formula, space group, theory, rigidity modulus [GPa]
tetragonal Cu₈O₄₀SbTi₁₅, "I4/m, No. 87", ML-DFT-r2SCAN, 74